Machine-learning estimates, not calculations

Within surrogate r2SCAN+rVV10, CuAl2 (110) with an AuSn (0001) overlayer is found to have an ideal work of separation of 2.48 J/m².
ZnGa2Se4 (001) with a BiOCl (001) overlayer was studied in surrogate r2SCAN+rVV10, where its ideal work of separation equals 0.52 J/m².
Within surrogate r2SCAN+rVV10, IrO2 (110) with an YbIn (110) overlayer is found to have an ideal work of separation of 3.45 J/m².
a film of Co (0001) on Ta2Si (112) (CuAl2 structure) was studied in surrogate r2SCAN+rVV10 (remark: this method has passed no lab check, and failed one on pairs that react), where its ideal work of separation equals 4.44 J/m².